Crystal, Symmetry, Case, Theory, Remark, Result
RuO₂ (110) (P4₂/mnm) contact to SbI₃ (0001) (R-3), -, -, ML-r2SCAN+rVV10 with HSE06 band edges, this method failed a lab check, n-type barrier height 1.1 eV
ZrTa₂O₇, "Pnma, #62", -, ML-r2SCAN meta-GGA, -, bulk elastic modulus 175 GPa
Rh₂AuZn₈, "C2/m, #12", -, ML-r2SCAN meta-GGA, -, rigidity modulus 37 GPa
BaAgScTe₃, "P2₁/m, #11", (001) surface, ML-r2SCAN meta-GGA, -, ionisation energy 4.9 eV
Ta₃Mg in contact with a-SiO₂, -, -, ML-r2SCAN meta-GGA, a learned potential made the glass; this method failed a lab check, effective work function 3.4 eV
AsGe₄Bi, "C2/m, #12", -, "ML-r2SCAN, from the Fermi surface", -, average plasma frequency 3.7 eV
KSc₂Te₄, "P2/m, #10", (111) surface, ML-r2SCAN meta-GGA, -, work function φ 5.0 eV
amorphous Hf79Mg21 oxide, -, -, ML-r2SCAN+rVV10, a learned potential made the glass, modulus of elasticity 148 GPa
CuHg3GaS5, P1, -, "ML-HSE06 with spin-orbit coupling where it matters, averaged at 300 K, over all directions", -, ⟨mh*⟩ (HSE06) 1.0 m0
CsTi9C6O6, C2/m, (20-1) surface, an ML model of the study of adsorption in HSE06+D4 (starting from r2SCAN's structures), -, N adsorption energy (HSE06+D4) 0.5 eV
WIr on AlSb(001), -, -, ML-r2SCAN with HSE06 band edges, this method failed a lab check, n-type barrier height 1.0 eV
Tl₂Zn₃NiAg₆F₁₆, "Cmce, #64", -, ML-r2SCAN+U, -, mh* 8 m0